Surrogate-model predictions for real and hypothetical materials (not simulated directly)

ML-r2SCAN+rVV10 predicts that a (10-14) slab of CsYTe2 in #166 has an IP of 4.43 eV. ML-DFT-HSE06 predicts that BaSr2S3 in #164 has a predicted bandgap energy of 3.23 eV. ML-DFT (LDA) predicts that a (0001) slab of NaSc7HfTiN10 in #160 has a surface formation energy of 1.30 J m-2. ML-DFT-r2SCAN predicts that AgHg2AsO4 in #55 has an εs of 10.7. an ML model of a dielectric-dependent hybrid + SOC predicts that PbHf0.25Ti0.75O3/Ba0.5Pb0.5SnO3 on NaNb0.75Sb0.25O3(001) (remark: this method failed a lab check) has an Ec(Ba0.5Pb0.5SnO3) - Ec(PbHf0.25Ti0.75O3) of -0.10 eV. ML-DFT-r2SCAN gives amorphous TiAlSiOx (Ti:Al:Si = 51:35:14) (remark: a learned potential made the glass) a per-atom formation energy of -2.99 eV/atom. ML-DFT-r2SCAN predicts that Lu3AlS6 in #206 has a directionally averaged lattice thermal conductivity κl at 300 K for a monoisotopic composition (Peierls–Boltzmann equation, r2SCAN) of 3.4 W/m-K. ML-r2SCAN with HSE06 band edges gives the N(Se) defect in Al2GeSe in #122 (remark: further charges may be stable) a transition level ε(-/0) measured from the VBM of 0.04 eV.